PtGeIn (P2₁3, cubic)
functional: ML-r²SCAN
density ρ: 10.7 g/cm^3

BaSrCa₈Zn₂Au₂ (C2/m, monoclinic)
functional: ML-r²SCAN
density ρ: 3.48 g/cm^3

Ti₅Pt₂Ga₃ (C2/m, monoclinic)
functional: ML-r²SCAN
density ρ: 8.91 g/cm^3

Mn₆FeGe (Pm-3, cubic)
functional: ML-r²SCAN
density ρ: 7.11 g/cm^3